Surrogate-model predictions (not first-principles results)

Calculations on Mg7Sr4LiON7 (space group #156) with ML-r2SCANh (remark: without LO-TO splitting) yield a top zone-centre optical mode of 632 cm⁻¹.
With ML-r²SCAN, we obtain for CrO3 (chromium trioxide) (space group #33) (T = 300 K) a lattice thermal conductivity without isotope scattering of 1.69 W m⁻¹ K⁻¹.
With ML-r2SCAN with HSE06 band edges, we obtain for the TiSi/6H-SiC(000-1) contact (remark: this method failed a lab check) a Schottky barrier Φn of 0.94 eV.
Calculations on a (010)-oriented surface of β-lithium aluminate with ML-r²SCAN yield an ionization energy of 6.36 eV.
With ML-r2SCAN+rVV10, we obtain for a (10-2)-oriented surface of Cd11Be6PbSe6S12 (space group #1) a surface energy γ of 0.52 J/m².
Calculations on amorphous Al94Mg6 oxynitride with 46% N with ML-r2SCAN+rVV10 (remark: a learned potential made the glass) yield a formation energy per atom (E_form) of -2.28 eV/atom.
With ML-r2SCAN+rVV10, we obtain for P42/mnm GeO2(100) on P63/mmc BN(0001), fit 2 (remark: this method failed a lab check) a work per unit area to separate the interface into two free surfaces of 0.27 J/m².
With ML-r²SCAN, we obtain for a (11-20)-oriented surface of MoLu2Ba3O9 (space group #164) a surface energy γ of 1.12 J/m².
With ML-r²SCAN, we obtain for Sn4Cu3MgF24 (space group #7) (T = 300 K) a lattice thermal conductivity without isotope scattering of 1.57 W m⁻¹ K⁻¹.
Calculations on a (121)-oriented surface of AgVO3 (silver metavanadate) (space group #62) with ML-r2SCAN+U yield a surface energy γ of 0.43 J/m².
Calculations on Ni8HfMg3 (space group #156) with ML-r²SCAN yield a bulk modulus K of 152 GPa.
With ML-r2SCAN+rVV10, we obtain for SnNi2Hf2Ge (space group #115) a κL (avg., isotopically pure, 300 K, r2SCAN-BTE) of 16.2 W m⁻¹ K⁻¹.
Calculations on Sn0.5Zn0.25Ga0.19In0.06O1.625 glass with ML-r2SCAN with HSE06's shift (remark: a learned potential made the glass; this method failed a lab check) yield a predicted Tauc optical gap of 2.31 eV.
Calculations on CaSi2 on ZnO(000-1) with ML-r²SCAN yield an interface energy per unit area of -4.13 J/m².
Calculations on TaC on c-BN(001) with ML-r²SCAN yield an interface energy per unit area of 4.17 J/m².
Calculations on Na4MgS6C6N6 (space group #163) with ML-r²SCAN yield a predicted energy band gap of 4.35 eV.
With ML-HSE06, we obtain for La0.36Al0.3Si0.17Ta0.17O1.755 glass (remark: a learned potential made the glass) a predicted bandgap energy with band tails included of 5.41 eV.
With ML-r2SCAN+U, we obtain for the (001) surface of GdIrO3 (space group Cmcm) a surface energy γ of 1.79 J/m².
Calculations on crystalline Zr3WN4 on top of Al2O3 with ML-r²SCAN (remark: a learned potential made the glass; this method failed a lab check) yield an effective workfunction Φ_eff of 4.51 eV.
Calculations on Ru2LuSi2 (space group #8) with ML-r²SCAN yield a predicted energy band gap of 0.00 eV.
Calculations on Ge0.56Te0.13Se0.27S0.04 glass with ML-r2SCAN+rVV10 (remark: a learned potential made the glass) yield a Young's modulus of elasticity of 36.1 GPa.
With ML-r2SCAN+rVV10 with HSE06 band edges, we obtain for a film of PrH2(110) (Fm-3m) on ZnV2O6(10-1) (C2/m) (remark: this method failed a lab check; 4f levels left out) a Schottky barrier Φn of 0.46 eV.
With ML-r²SCAN, we obtain for Zn3PdTm4 (space group #123) an unscreened plasma frequency of 4.23 eV.
With ML-r²SCAN, we obtain for Ca2Ta2O7 (calcium pyrotantalate) (space group #227) (remark: without LO-TO splitting) a top zone-centre optical mode of 910 cm⁻¹.
With ML-r2SCAN+rVV10, we obtain for K(110) on C(111) (diamond structure) (remark: this method failed a lab check) a reversible work per unit area to separate the interface into two free surfaces of 0.67 J/m².
Calculations on Ru(0001) bonded to scheelite-structured LiYF4(101) with ML-r2SCAN+rVV10 (remark: this method failed a lab check) yield a reversible work per unit area to separate the interface into two free surfaces of 0.56 J/m².
Calculations on a (132)-oriented surface of Mg7Ag16TeO32 (space group #82) with ML-r²SCAN yield a work function φ of 5.98 eV.
With ML-r2SCAN+rVV10, we obtain for the (11-20) surface of K3SbTe3S (space group R3m) an ionization energy of 3.94 eV.
Calculations on Hf2PbBa3O9 (space group #160) with ML-r²SCAN yield an average linear thermal expansivity at T = 300 K of 8.1 ppm/°C.
With ML-r²SCAN, we obtain for a (001)-oriented surface of YCeGe (space group #139) a work function φ of 2.33 eV.
Calculations on PrMg2(111) (Fd-3m)/RbAgO(110) (I4/mmm) with ML-r2SCAN+rVV10 (remark: this method failed a lab check) yield a work per unit area to separate the interface into two free surfaces of 1.66 J/m².
With ML-r²SCAN, we obtain for Lu and Ga on each other's sites in GaLuO3 (space group #167) (charge: 0) an antisite pair formation energy (nearby sites) of 1.82 eV.